# A fitted model's guesses for materials that may not exist (not simulated directly)

At the ML-r2SCAN with HSE06 band edges level, the O$_{i}$ defect in B$_{3}$Fe$_{5}$O$_{12}$ (Ia$\bar{3}$d) (defect formation energy minimized over growth conditions) (remark: further charges may be stable) shows a defect formation energy at mid-gap of 3.20 eV.
According to ML-r2SCAN with HSE06 band edges, Se on Cd's site in Cd4ZnSe5 (R3m) (in the growth that favours it most) (remark: further charges may be stable) has a defect formation energy at mid-gap of 1.42 eV.
At the ML-DFT-r2SCAN level, Au3Bi on amorphous ZrO2 (remark: a learned potential made the glass) shows an unrelaxed work of separation of 0.45 J/m^2.
At the ML-DFT-r2SCAN level, a dilute Sc impurity in hafnium (P6$_{3}$/mmc) shows a solution energy relative to the elemental solute of 0.02 eV.
According to ML-DFT-HSE06, the (0 1 1) face of La$_{2}$ZrSe$_{5}$ (Pnma) (from the bulk band edges) has an E$_{vac}$ − E$_{VBM}$ of 4.76 eV.
According to ML-r2SCAN with HSE06 band edges, the O$_{As}$ defect in AuGeAs (C2) (defect formation energy minimized over growth conditions) (remark: further charges may be stable) has a defect formation energy at mid-gap of 2.08 eV.
At the ML-RPBE level, the (11-1) surface of Ba4NTe (C2/c) shows a DFT-RPBE adsorption energy E$_{ads}$ of N of -0.45 eV.
According to ML-DFT-r2SCAN, the (0 0 1) face of triclinic silver dimolybdate (from the bulk band edges) has an E$_{vac}$ − E$_{VBM}$ of 6.68 eV.